Calculated results with some random noise added

The N_P-V_P complex in zinc-blende InP was studied in approximate HSE06, where its complex binding energy for total charge -1 equals 0.14 eV.
Interstitial H beside O substituting for As in cubic AlAs was studied in approximate HSE06, where its binding energy (positive if they attract) (Fermi level at the conduction band's bottom) equals 0.73 eV.
N substituting for O adjacent to Ti on the Hf sublattice in HfZrO4 [Pc] (an ordered alloy) was studied in approximate HSE06, where its fixed-charge binding energy (q = +1) equals 0.96 eV.
C on O's site next to La on Zr's site in monoclinic ZrO2 was studied in approximate HSE06 (remark: the host may rearrange around C_O(+4)), where its association energy for C_O(+4) + La_Zr(-1) → C_O–La_Zr(+3) equals 1.49 eV.